A fitted model's guesses for known or invented materials (not calculations):

RbH (Fm-3m) was studied in ML-r2SCAN, where its total integrated IR intensity equals 3007 km/mol.

BaMg2Al2Sb4 (C2/m) was studied in ML-r2SCAN+rVV10, where its resistivity × MFP along the best axis equals 203 ×10⁻¹⁶ Ω m².

Within ML-r2SCAN, Zr31Be3GaN33 (Cmcm) is found to have a R at λ = 450 nm of 44.2 %.

Sc4TcGa (P21/m) was studied in ML-r2SCAN, where its real part of the dielectric function at 633 nm equals 2.7.

MgTaNb2O8 (Cmmm) was studied in ML-r2SCAN, where its dielectric loss factor ε″ at 633 nm wavelength equals 0.1.

Within ML-r2SCAN, Ga4Sc2O9 (C2/c) (at 300 K) is found to have a κ_lat of 10.0 W m-1 K-1.

B1 sodium iodide (110)/orthorhombic molybdenum trioxide (100) was studied in ML-r2SCAN+rVV10, where its interface dipole barrier equals -0.68 eV.

Within ML-r2SCAN, CeRhGe2 (Cmcm) is found to have a real part of the dielectric function at 633 nm of -1.0.